# Predictions of a model fitted to DFT for possibly hypothetical materials (not first-principles results)

1. Ga2Ce3 [P4/mbm, tetragonal]: ML-r2SCAN meta-GGA degree of spin polarization of the current -31 %